Estimates, from a fitted model

Table. ML-estimated bulk modulus K [gigapascals].
IrMg$_{2}$O$_{5}$Si (P4/nmm, No. 129) = 160
I$_{2}$O$_{7}$ = 28
MnIrP = 190
Mg$_{2}$Te$_{3}$Zn = 42
Li2LuO3 = 100
Mo$_{2}$N$_{3}$NaNb$_{4}$O$_{24}$ = 47
CNb$_{2}$Si (P6$_{3}$/mmc, No. 194) = 210
Si$_{0.97}$Al$_{0.03}$O$_{1.984}$H$_{0.019}$ = 61
MgO$_{9}$Pb$_{3}$Ta$_{2}$ = 110
ErGaGe = 80
AsRu$_{3}$ = 250
Na2H4AsO6 = 34
Zr$_{0.97}$Nb$_{0.03}$C$_{0.964}$ (Fm-3m, No. 225) = 220
CeRh$_{0.99}$Fe$_{0.01}$As = 90
CS$_{3}$Sr = 33
B$_{7}$Pd$_{3}$Pt$_{9}$Y = 230